# Estimates from a network trained on simulations for real and hypothetical materials (not calculations)

Q: What does ML-r2SCAN meta-GGA give for a (111) slab of trinickel aluminide (No. 221)?
A: The ΔE<sub>ads</sub>(NH<sub>3</sub>) at the r²SCAN level is -0.84 eV.

Task: estimate the ML-r2SCAN with HSE06's shift result for a-TaYO<sub>x</sub> (Ta:Y = 84:16) (remark: a learned potential made the glass; this method failed a lab check).
Answer: estimated optical band gap (Tauc) 4.72 eV

Q: What does ML-r2SCAN meta-GGA give for a (21-30) slab of Se<sub>2</sub>Tl<sub>2</sub> (No. 194)?
A: The surface energy γ is 0.20 J/m².

Q: What does ML-r2SCAN meta-GGA give for F<sub>2</sub>KLi (No. 15)?
A: The electron band mass is 0.60 mₑ.